# A fitted model's guesses

Task: estimate the ML-r2SCAN+D3 result for amorphous Sb21As11Si10Se58 (remark: a learned potential made the glass).
Answer: formation energy -0.21 eV/atom

Q: What does ML-DFT (r2SCAN) give for the PtSn3 (114) surface (I4/mmm)?
A: The work function is 4.30 eV.

Q: What does ML-HSEsol give for Ba2Ge (Pnma)?
A: The formation energy is -0.61 eV per atom.

Task: estimate the ML-DFT (r2SCAN) result for RbAgInF6 (C2).
Answer: electron effective mass 22.9 electron masses

Q: What does ML-r2SCAN+rVV10 with HSE06 band edges give for the TiGe2 (111) (Fddd)/Na2S5 (011) (Pnma) interface (remark: this method failed a lab check)?
A: The electron barrier is 1.77 eV.

Task: estimate the ML-r2SCAN+U result for TiV2WO10 (P2_1).
Answer: predicted band gap 2.32 eV

Task: estimate the ML-DFT (r2SCAN) result for a film of BeTa on a-Al2O3, interfacial oxygen 4.5 nm⁻² (remark: a learned potential made the glass).
Answer: unrelaxed work of separation 2.45 J/m²

Q: What does ML-r2SCAN+rVV10 give for a neutral phosphorus vacancy in NaMnP (R-3m) (P-rich limit)?
A: The formation energy is 3.68 eV.

Task: estimate the ML-r2SCAN+rVV10 result for SnTeO4 (P-31m).
Answer: predicted band gap 0.83 eV

Task: estimate the ML-r2SCAN+rVV10 with HSE06 band edges result for C2/c SrGa4O7(100) on P-3m1 BaMg2Sb2(0001).
Answer: valence offset (film less substrate) -3.02 eV

Q: What does ML-DFT (r2SCAN) give for Fe13O20 (P2_1/c)?
A: The formation energy is -1.64 eV per atom.

Task: estimate the ML-DFT (r2SCAN) result for Ta3MoC4 (Pm-3m).
Answer: predicted band gap 0.00 eV

Q: What does ML-r2SCAN+rVV10 with HSE06 band edges give for a CdTe (110) (F-43m)/ScAl3N4 (010) (Cm) [wurtzite (11-20)] heterostructure?
A: The valence offset (film less substrate) is 1.27 eV.

Q: What does ML-hybrid DFT (HSE06) give for Ni5SnAs2 (Immm)?
A: The predicted band gap is 0.00 eV.

Q: What does ML-DFT (r2SCAN) give for PbGeSe2 (Pmc2_1)?
A: The hole mass is 0.50 m_e.

Task: estimate the ML-r2SCAN+rVV10 with HSE06 band edges result for the Ti2N (110) (P4_2/mnm)/HfO2 (110) (Pca2_1) interface (remark: this method failed a lab check).
Answer: electron barrier 1.40 eV

Q: What does ML-HSE06 with spin-orbit coupling where it matters, over all directions give for Ni4TeO7 (F-43m)?
A: The electron effective mass is 0.41 electron masses.

Task: estimate the ML-r2SCAN+rVV10 result for ErY2Se3 (P-3m1).
Answer: shear modulus 37.4 GPa

Task: estimate the ML-DD-RSH-CAM result for an oxygen vacancy in C11H7ClN4O (P-1) (remark: further charges may be stable).
Answer: transition level above valence band (+1/0) 0.95 eV

Q: What does ML-DFT (r2SCAN) give for CaScCu8Rh4 (I4/mmm)?
A: The plasma frequency is 3.87 eV.

Task: estimate the ML-r2SCAN+rVV10 result for the MgHgS2 (010) surface (Pmc2_1).
Answer: surface energy 0.42 J/m²

Task: estimate the ML-DFT (PBEsol) result for the La2NiP2 (10-10) surface (P6_3/mmc).
Answer: work function 3.39 eV

Q: What does ML-r2SCAN and HSE06 give for AgScSnS3 (Cmcm)?
A: The static dielectric constant is 43.8.

Q: What does ML-DFT (r2SCAN) give for the LaAl2W2N7 (010) surface (Cmc2_1)?
A: The ionization energy is 5.48 eV.